Estimated by a model fitted to DFT

Calculations on Al on Si's site next to Cl on C's site in 4H-SiC in P63mc with ML-estimated HSE06 yield a binding energy (positive if they attract) (Fermi level at mid-gap) of 2.08 eV.